{"formula": "Zr2Pt4AlSi3", "sg": "#115", "xc": "ML-r2SCAN meta-GGA", "interband ε2 (1.5 eV)": 19.6}
{"formula": "Y3Si9PdPt16Rh2", "sg": "#72", "xc": "ML-r2SCAN meta-GGA", "interband ε2 (1.5 eV)": 26.5}
{"formula": "GdMnFe4", "sg": "#15", "xc": "ML-r2SCAN meta-GGA", "interband ε2 (1.5 eV)": 26.3}
{"formula": "ScPd6Ga", "sg": "Cmmm", "xc": "ML-r2SCAN meta-GGA", "interband ε2 (1.5 eV)": 26.2}
{"formula": "La2Ge2Bi", "sg": "#65", "xc": "ML-r²SCAN+rVV10", "interband ε2 (1.5 eV)": 21.5}
{"formula": "SrMg3GeRh5", "sg": "R3m", "xc": "ML-r2SCAN meta-GGA", "interband ε2 (1.5 eV)": 22.0}
{"formula": "Yb4Pd3Rh", "sg": "#111", "xc": "ML-r2SCAN meta-GGA", "interband ε2 (1.5 eV)": 22.0}
{"formula": "CoPdAu2", "sg": "P4/mmm", "xc": "ML-r2SCAN meta-GGA", "interband ε2 (1.5 eV)": 25.3}
{"formula": "Ca2B5", "sg": "#15", "xc": "ML-r2SCAN meta-GGA", "interband ε2 (1.5 eV)": 10.2}
{"formula": "PrSiIn2", "sg": "#139", "xc": "ML-r2SCAN meta-GGA", "interband ε2 (1.5 eV)": 32.6}
{"formula": "Mg4Ni3Rh2", "sg": "C2/m", "xc": "ML-r2SCAN meta-GGA", "interband ε2 (1.5 eV)": 25.0}
{"formula": "GdTaAlFe2Ni5", "sg": "#6", "xc": "ML-r2SCAN meta-GGA", "interband ε2 (1.5 eV)": 30.6}
{"formula": "IrAg3", "sg": "#129", "xc": "ML-r2SCAN meta-GGA", "interband ε2 (1.5 eV)": 29.0}
{"formula": "Nb2RhPd2", "sg": "Immm", "xc": "ML-r2SCAN meta-GGA", "interband ε2 (1.5 eV)": 31.0}
{"formula": "ZnAg2", "sg": "#139", "xc": "ML-r2SCAN meta-GGA", "interband ε2 (1.5 eV)": 3.54}
{"formula": "Ru5Al3", "sg": "#63", "xc": "ML-r2SCAN meta-GGA", "interband ε2 (1.5 eV)": 35.8}
{"formula": "La2YTe4", "sg": "#63", "xc": "ML-r²SCAN+rVV10", "interband ε2 (1.5 eV)": 2.23}
{"formula": "TiNb2Sn", "sg": "P42/mmc", "xc": "ML-r2SCAN meta-GGA", "interband ε2 (1.5 eV)": 29.6}
{"formula": "La2CuSc16", "sg": "#160", "xc": "ML-r2SCAN meta-GGA", "interband ε2 (1.5 eV)": 26.1}
{"formula": "Cu3ZnSe3S", "sg": "#8", "xc": "ML-r2SCAN meta-GGA", "interband ε2 (1.5 eV)": 2.57}
{"formula": "Au3HfZr", "sg": "#12", "xc": "ML-r2SCAN meta-GGA", "interband ε2 (1.5 eV)": 22.7}
{"formula": "Mg3PdZn4", "sg": "#166", "xc": "ML-r2SCAN meta-GGA", "interband ε2 (1.5 eV)": 32.6}
{"formula": "LaYRhPt", "sg": "#38", "xc": "ML-r2SCAN meta-GGA", "interband ε2 (1.5 eV)": 23.3}
{"formula": "Ca2Ir3CuGa4", "sg": "#115", "xc": "ML-r2SCAN meta-GGA", "interband ε2 (1.5 eV)": 25.3}